# Values estimated by a neural network for real and hypothetical materials (not first-principles results)

1. WAl2MnO8 in No. 65: ML-r²SCAN+U shifted to the HSE06 gap refractive index at 589 nm (along c) 2.49